Predictions of a model fitted to DFT (not simulated directly)

ML-r2SCAN+rVV10 with HSE06 band edges predicts that P4/nmm HfSiS(001) on Fm-3m HfO2(110) (remark: this method failed a lab check) has a hole barrier of 1.91 eV.
ML-r2SCAN+rVV10 gives Hf<sub>2</sub>InTe<sub>4</sub> (P2/m) a reflectance (633 nm) of 39.4 %.